Approximate values from a learned model for possibly hypothetical materials

[ML-DFT-HSE06] Hg₈Ag₇VTe₈S₈ (P1): estimated energy band gap = 0.3 eV